Estimates, from a fitted model

Table. ML-estimated Debye temperature θ_D [kelvin].
ErGa0.95Sn1.05 250
HfZrTa 160
LuAg0.9Au0.1Ge 290
Re7Ce3 180
TaSe0.8Te1.2 160
Ba13AgSi3P13 240
BaSSi3 350
Nb2.4Y0.6Ir 300
Ti4Re2Te8 200
ZrNi2Co 380
SrHf3 190
Yb0.98Er0.02In 180
LaGe3Ru 300
LaFeSi3 440
Re0.76Mo0.24 350
AgAs2Lu 240
Pb0.2Sn0.78Se0.22Te0.8 190
Mg3Si4Ca2 470
ErPd2C2 (I4/mmm) 300
MnNi2La2 190
V3Fe3P4 540
V3P 550
Nb0.43Ti0.57Se2 230
ZnCuAg 250
LuFO 380
NbAu3Se6 160
Ca0.3Sr0.7Ag1.86As2 220
Fe0.93Ir0.07Si 630
Ba3C10SeO10 280
CsSb2 130
Li2GePd3 (P4332) 240
Ca4Pd7P6 (Im-3m) 290